Neither calculated nor measured, every value below is a machine-learned model's estimate of what the named method would find. Some random noise has been added.

ML-predicted r2SCAN | the Rh (fcc)/Si (001) heterointerface hosting an extra fluorine atom between lattice sites (remark: an idealized interface) | interfacial segregation energy | -1.6 eV
Estimated relaxed work of separation (cost per unit area of detaching the film, with the impurity on the more favourable face) for the Tl (0001)/O-ended delafossite-type PtCoO2 (0001) stack with nitrogen at 5.6 atoms per nm² between the layers (remark: not checked against measurements) (ML-predicted r2SCAN): 0.07 J/m2.
For an Al–Zr defect pair (Al$_{Ga}$–Zr$_{Ga}$) in GaN (gallium mononitride), the binding energy (energy cost of separating the pair) for neutral defects at the ML-predicted HSE06 level of theory is 1.0 eV.
The entry for Cl on N's site next to Fe on B's site in BN (F-43m) records the ML-predicted HSE06 E_bind (neutral pair from neutral constituents, energy released on pairing) as 1.5 eV.
Question: For B-ended aluminium diboride-type TaB2 (0001) coated with Pb (111), with manganese at an areal density of 2.7 nm^-2 at the boundary (remark: not checked against measurements), what is the work of separation (relaxed, with the impurity staying on whichever surface gives the lower energy) in ML-predicted r2SCAN? Answer: 1.4 J/m2.
ML-predicted r²SCAN+rVV10 predicts the work of adhesion (energy per area to part the interface into relaxed surfaces, leaving the impurity where the energy is lower) for a layer of Bi (0001) on a substrate of TiSi2 (010) (C49 type) with 2.7e14 boron atoms per square centimetre sandwiched between them (remark: this method has passed no lab check, and failed one on pairs that react) to be 0.8 J/m2.
If ML-predicted HSE06 is used for diamond-cubic Ge (Fd-3m) containing an extra chlorine atom between lattice sites attached to a single AsV defect, the resulting interstitial detachment energy (cost of moving the added interstitial far from the cluster, all species neutral) is about 2.7 eV.
Based on ML-predicted r2SCAN, the relaxed work of adhesion for the Ga (010)/FeSi-type CoSi (001) stack with an amount of fluorine equivalent to 1.38 ML between the layers (remark: not checked against measurements) is estimated at 0.9 J/m2.
For Ta on Zr's site next to interstitial Au in ZrSiO4 (I41/amd), we find the ML-predicted HSE06 complex binding energy (positive = bound) for neutral defects to be 3.3 eV.
The ML-predicted r2SCAN prediction for the relaxed interfacial work of separation of Pd (111) bonded to HfO2 (210) (polar orthorhombic hafnia type) with 10.5 atoms of boron per square nanometre in between (remark: not checked against measurements) is about 1.18 J/m2.
Using ML-predicted HSE06, we find that the association energy for neutral pair from neutral constituents (positive if bound) for a substitutional rhenium dopant paired with a palladium interstitial (Re_Ge–Pdᵢ) in germanium is 1.4 eV.
Property: relaxed work of adhesion; system: the Ru (0001)/X1 oxyorthosilicate-type La2SiO5 (-101) boundary decorated with chlorine at an areal density of 13.8 nm^-2 (remark: not checked against measurements); ML-predicted r2SCAN value: 0.59 J/m2.
According to ML-predicted HSE06, the binding energy of the complex for neutral defects (positive if bound) for Se on Si's site next to interstitial Fe in diamond cubic Si (Fd-3m) equals 1.1 eV.
